amorphous Si0.61Se0.39; ML-DFT (r2SCAN) (remark: a learned potential made the glass); static dielectric constant: 9
K3Ag6Tl3Re12Te29Se (#146), temperature: 300; ML-r2SCAN+rVV10; mean lattice thermal conductivity with one isotope of each element at 300 K by the Boltzmann equation in r2SCAN: 0.28 W/(m K)
Ga31SbO48 (#1), V_Ga migration, ion charge: 2, path: the easiest; ML-HSE06 on a learned potential's paths; migration barrier: 1.7 eV
C11H10MoNO4Pt (P-1), (112) surface; ML-r2SCAN+rVV10; ionization potential: 5.4 eV
Al5BiP4 (#25); ML-r2SCAN+rVV10; plasma frequency: 1.9 eV
Cu9Si3Sn (0001) (#149); ML-DFT (r2SCAN); surface energy: 0.9 J/m2
Sr2PtO4 (#142); ML-DFT (r2SCAN); estimated band gap: 0.5 eV
zirconium (#191), dilute-limit Hf incorporation; ML-DFT (r2SCAN); heat of solution from its element: 0.1 eV
Sr6TbTlRh2O12 (#2); ML-DFT (r2SCAN); electron effective mass: 1.0 m_e
BaMgIrO6 (#149); ML-hybrid DFT (HSE06); electronic permittivity: 5.9
ordered Cs0.5K0.5Zn2AgTe4 (#121); ML-r2SCAN+rVV10; estimated band gap: 0.0 eV
crystalline Ni3Ti on amorphous Al2O3; ML-DFT (r2SCAN) (remark: a learned potential made the glass; this method failed a lab check); effective work function: 4.2 eV
Ba2AgCd (Cmcm), (100) surface; ML-DFT (r2SCAN); work function: 2.4 eV
ordered BaSe0.75S0.25 (#221), 300 K; ML-DFT (r2SCAN); isotopically pure lattice thermal conductivity: 6 W/(m K)
Ir(111) bonded to YAlO3(100); ML-r2SCAN+rVV10 (remark: this method failed a lab check); work of separation: 1.5 J/m²
Y3CoAlS7 (#173); ML-DFT (r2SCAN); hole mass: 4 m_e
NbNi2 (Fd-3m), (100) surface; ML-DFT (r2SCAN); work function: 4.3 eV
Sc10Ge3As3 (#189); ML-DFT (r2SCAN); plasma frequency: 2.1 eV
BaInTe3 (P21/m); ML-DFT (r2SCAN); estimated band gap: 0.0 eV
Ba3Si4P6 (#11); ML-DD-RSH-CAM with spin-orbit coupling; estimated band gap: 1.2 eV
ScCo3C (#221); ML-DFT (r2SCAN); plasma frequency: 2.1 eV
IrCo2GaAu4 (P4/mmm), (102) surface; ML-DFT-PBEsol; work function: 5.0 eV
Hg5Se4Te (I-4), neutral Hg vacancy, Hg-rich; ML-r2SCAN+rVV10; formation energy: 1.5 eV
Re4Rh5 (I4/mmm); ML-r2SCAN, quasi-harmonic to first order; mean linear thermal expansion at 300 K by r2SCAN: 7 10⁻⁶/K
La2ScAlSe6 (#14); ML-DFT (r2SCAN); hole mass: 0.6 m_e
Cs3AuBr2 (#164); ML-r2SCAN+rVV10, without spin-orbit coupling, averaged at 300 K, over all directions; mean hole mass: 2.8 mₑ
CsLiSeO3 (P-1), at 300 K; ML-DFT (r2SCAN); isotopically pure lattice thermal conductivity: 1.1 W/(m K)
AgBr (Cmcm); ML-HSE06+D3; estimated band gap: 1.9 eV
crystalline Mg3Tc deposited on Al2O3, interfacial oxygen 4.5 nm⁻²; ML-DFT (r2SCAN) (remark: a learned potential made the glass; this method failed a lab check); effective work function: 3.3 eV
In0.6875Al0.3125P0.8125Sb0.1875/In0.6875Al0.1875Ga0.125As on InAs(001); ML-HSE06 + spin-orbit coupling (remark: this method failed a lab check); hole barrier from the first layer into the second: 0.0 eV
ordered Ba0.6Sr0.4Na2Cl4 (#119); ML-r2SCAN+rVV10; hole mass: 4 m_e
MgZnCd2As4S7 (#166), 300 K; ML-DFT (r2SCAN); isotopically pure lattice thermal conductivity: 2.0 W/(m K)